1. Fe$_{3}$Ni$_{3}$Sb$_{3}$Pd$_{5}$Pt$_{6}$ (P$\bar{4}$2m): ML-r2SCAN reflectance (633 nm) 62.0 %
2. Li$_{2}$MgSe$_{2}$O$_{6}$ (R$\bar{3}$m): ML-r2SCAN hole mass (in the ab plane) 5.4 m_e